Estimates, from a fitted model

For each compound: ML-estimated melting point [K]; ML-estimated enthalpy of formation [eV/atom]; ML-estimated Debye temperature θ_D [K]; ML-estimated rigidity [gigapascals]
Tl$_3$TbO$_6$ is 1600 -1.6 282 45
CeHo$_2$BS$_6$ is 1700 -1.9 290 34
Pd0.95Rh0.05 is 1700 0.01 279 49
La$_4$Sb$_3$N$_2$Cl$_{15}$ is 780 -1.9 187 13
La$_3$TaFe$_8$ is 1400 -0.02 256 35
TbGe2Ru is 1600 -0.71 290 51
chromium selenide bromide (CrSeBr) is 1100 -0.9 213 17
potassium calcium fluoride (KCaF$_3$) is 1400 -3.7 419 28
iron dinitride (FeN$_2$) is 1300 0.14 758 160
Y$_5$Pt$_3$ is 1700 -1.0 185 24
V$_{0.525}$Fe$_{0.525}$Te is 1200 -0.36 208 24
Tl$_{0.9}$Hg$_{0.1}$ is 520 -0.01 78.9 6.1
HfF$_2$ is 1500 -3.1 313 48
Ba$_3$Er$_2$(SbS$_4$)$_4$ is 1200 -1.2 224 18
Na$_2$MnF$_4$ is 1000 -3.0 414 26
AlSiH9C3Br2O is 430 -0.58 233 6.0
SnPt$_7$ is 1700 -0.20 216 58
Bi$_6$Te$_2$S is 780 -0.15 146 18
Cd$_2$Si is 850 0.02 273 33
InAgSb$_2$S$_6$ is 860 -0.36 205 17
Ta$_2$GeO$_6$ is 1700 -2.7 401 70
Gd$_6$Ni$_7$Si$_4$ is 1500 -0.69 257 38
K3MoCl6 is 810 -1.8 193 7.5
Y$_2$TeS is 2200 -2.0 295 43